Output of a DFT surrogate for materials that may not exist (not first-principles results)

1. CuAl3P2Se2 in No. 115, nitrogen at the selenium position (N_Se): ML-DFT-HSE06 (remark: further charges may be stable) transition level above valence band (0/-1) 0.54 eV